Estimates for ideal, clean interfaces

Within estimated r2SCAN+rVV10, orthorhombic CaZrO<sub>3</sub>(010)/orthorhombic SrSnO<sub>3</sub>(010) is found to have an ideal work of separation of 3.09 J m-2.
Within estimated r2SCAN+rVV10, cubic MgAu(100)/cubic VTc(110) is found to have an ideal work of separation of 2.99 J m-2.
cubic ZrW<sub>2</sub>(111)/cubic Li<sub>3</sub>Sb(111) was studied in estimated r2SCAN+rVV10 (remark: this method failed a lab check: work of separation), where its ideal work of separation equals 1.96 J m-2.
Within estimated r2SCAN+rVV10, tetragonal NbGa<sub>3</sub>(112)/cubic TiRe(110) is found to have an ideal work of separation of 4.51 J m-2.
Within estimated r2SCAN+rVV10, cubic NbN(100)/cubic CsPbF<sub>3</sub>(110) (remark: this method failed a lab check: work of separation) is found to have an ideal work of separation of 0.86 J m-2.
tetragonal Ba<sub>2</sub>SnO<sub>4</sub>(001)/tetragonal Cu<sub>2</sub>HgGeS<sub>4</sub>(001) was studied in estimated r2SCAN+rVV10, where its ideal work of separation equals 0.57 J m-2.
Within estimated r2SCAN+rVV10, fluorite-structured PbF<sub>2</sub>(110) covered by Zr(0001) (remark: this method failed a lab check: a work of adhesion's change between two substrates) is found to have an ideal work of separation of 2.48 J m-2.
Within estimated r2SCAN+rVV10, Bi(0001) on ZrSi(111) (FeB structure) (remark: this method has passed no lab check, and failed one on pairs that react) is found to have an ideal work of separation of 0.91 J m-2.
Within estimated r2SCAN+rVV10, tetragonal TaRu(111)/cubic PtIn<sub>2</sub>(111) is found to have an ideal work of separation of 3.74 J m-2.
tetragonal TaNi<sub>2</sub>(001)/hexagonal MgTe(10-10) was studied in estimated r2SCAN+rVV10 (remark: this method failed a lab check: work of separation), where its ideal work of separation equals 1.6 J m-2.
orthorhombic IrSi(101)/hexagonal Pd<sub>2</sub>Si(10-10) was studied in estimated r2SCAN+rVV10, where its ideal work of separation equals 3.26 J m-2.
cubic Pd<sub>3</sub>Sn(100)/rhombohedral LaCuO<sub>3</sub>(01-12) was studied in estimated r2SCAN+rVV10, where its ideal work of separation equals 2.77 J m-2.